ML estimates:

Task: estimate the ML-r²SCAN result for Ca$_3$MgRh (C2/m, monoclinic).
Answer: absorption cross section per particle volume (C$_{abs}$/V) for a small sphere immersed in water, 700 to 1350 nm 6.8 μm²/μm³

Q: What does ML-r²SCAN give for HfMg2Ru5B2 (Immm)?
A: The absorption cross section per particle volume (C$_{abs}$/V) for a small sphere immersed in water, 700 to 1350 nm is 5.3 μm²/μm³.

Q: What does ML-r2SCAN+rVV10 give for Sc$_{12}$As$_{11}$P$_6$Cl$_3$ (P2$_1$/c, monoclinic)?
A: The absorption cross section per particle volume (C$_{abs}$/V) for a small sphere immersed in water, 700 to 1350 nm is 4.4 μm²/μm³.

Task: estimate the ML-r²SCAN result for CaYNi2Ir (R-3m).
Answer: absorption cross section per particle volume (C$_{abs}$/V) for a small sphere immersed in water, 700 to 1350 nm 4.9 μm²/μm³